Rough figures, taken from calculations and perturbed at random

Formula, Symmetry, Case, Functional, Remark, Result
zincblende SiC, -, Al on the Si site complexed with a H interstitial, approximate HSE06, Al_Si(0) may not be converged, association energy for neutral pair from neutral constituents (positive means attraction) 2.9 eV
monoclinic ZrO2, P21/c, Mg on Zr's site next to Si on Zr's site, approximate HSE06, the host may rearrange around Mg_Zr–Si_Zr(0), association energy for neutral pair from neutral constituents (positive means attraction) 1.19 eV
sapphire (Al2O3), -, C on the O site complexed with Ge on the Al site, approximate HSE06, C_O–Ge_Al(+7) can rearrange into a lower defect; C_O–Ge_Al(+7) is lower with its parts further apart; C_O–Ge_Al(+7) may not be converged; the host may rearrange around C_O–Ge_Al(+7); C_O(+6) may not be converged, association energy for Fermi energy at the valence band edge (positive means attraction) -2.92 eV
wurtzite ZnO, P63mc, Al on the Zn site complexed with Si on the Zn site, approximate HSE06, -, association energy for Al_Zn⁺ + Si_Zn²⁺ ⇌ (Al_Zn-Si_Zn)³⁺ (positive means attraction) -1.02 eV
wurtzite AlN, P63mc, O on the N site complexed with S on the N site, approximate HSE06, -, association energy for O_N⁺ + S_N⁺ ⇌ (O_N-S_N)²⁺ (positive means attraction) -0.02 eV
monoclinic HfO2, P21/c, In on the Hf site complexed with Nb on the Hf site, approximate HSE06, -, association energy for In_Hf⁰ + Nb_Hf⁺ ⇌ (In_Hf-Nb_Hf)⁺ (positive means attraction) -0.19 eV
α-quartz SiO2, P3221, C on O's site next to N on O's site, approximate HSE06, -, association energy for C_O⁺ + N_O⁰ ⇌ (C_O-N_O)⁺ (positive means attraction) 4.62 eV
wurtzite GaN, -, P on the N site complexed with a Li interstitial, approximate HSE06, -, association energy for neutral pair from neutral constituents (positive means attraction) 0 eV
rhombohedral LaAlO3, -, Sr on the La site complexed with a H interstitial, approximate HSE06, -, association energy for Sr_La⁻ + H_i⁻ ⇌ (Sr_La-H_i)²⁻ (positive means attraction) -0.1 eV
ordered Hf0.5Zr0.5O2, Pc, "W on the Hf site complexed with a H interstitial, alloy with ordered site occupancy", approximate HSE06, some electrons of W_Hf–H_i(-5) may be the host's own; W_Hf–H_i(-5) may not be converged; the host may rearrange around W_Hf–H_i(-5); some electrons of W_Hf(-4) may be the host's own, association energy for W_Hf⁴⁻ + H_i⁻ ⇌ (W_Hf-H_i)⁵⁻ (positive means attraction) 0.18 eV
beta-Si3N4, -, C on the Si site complexed with Mg on the Si site, approximate HSE06, the host may rearrange around C_Si–Mg_Si(+1), association energy for C_Si⁺ + Mg_Si⁰ ⇌ (C_Si-Mg_Si)⁺ (positive means attraction) 2.63 eV
diamond cubic Si, Fd-3m, C at a substitutional site complexed with a Cl interstitial, approximate HSE06, -, association energy for C_Si⁰ + Cl_i⁺ ⇌ (C_Si-Cl_i)⁺ (positive means attraction) 0.25 eV